tetragonal MgRh9Be2 (space group P4/mmm, No. 123) was studied in ML-r²SCAN, where its imaginary part of the interband dielectric function at 1.5 eV equals 41.9.
Within ML-r²SCAN, tetragonal holmium oxychloride (space group P4/nmm, No. 129) is found to have a vibrational Helmholtz energy A_vib at 1000 K of -317 meV per atom.